Surrogate-model predictions

Formula & Method & Remark & Separation work [J m-2] \\
\hline
Cs$_{2}$SnCl$_{6}$(110) (Fm$\bar{3}$m)/Gd$_{3}$NbO$_{7}$(100) (Cmcm) stack & ML-r2SCAN+rVV10 & - & 0.75 \\
Ti$_{3}$AlC$_{2}$(0001) (P6$_{3}$/mmc)/TaB$_{2}$(0001) (P6/mmm) stack & ML-r2SCAN+rVV10 & - & 7.22 \\
LaNi$_{2}$(110) (Fd$\bar{3}$m)/SrTl(111) (Pm$\bar{3}$m) stack & ML-r2SCAN+rVV10 & - & 1.81 \\
Pm-3m YMg(111) on P-3m1 MgI2(0001) & ML-r2SCAN+rVV10 & this method failed a lab check: work of separation & 0.42 \\
MoSi$_{2}$(101) (I4/mmm)/Ag(100) (Fm$\bar{3}$m) stack & ML-r2SCAN+rVV10 & - & 2.38 \\
Rh(111) (Fm$\bar{3}$m)/CoSn(20$\bar{2}$1) (P6/mmm) stack & ML-r2SCAN+rVV10 & - & 3.82 \\
HfN(100) (Fm$\bar{3}$m)/Cu$_{15}$Si$_{4}$(100) (I$\bar{4}$3d) stack & ML-r2SCAN+rVV10 & - & 2.48 \\
CoGe$_{2}$(110) (Cmce)/TiH$_{2}$(101) (I4/mmm) stack & ML-r2SCAN+rVV10 & - & 2.48 \\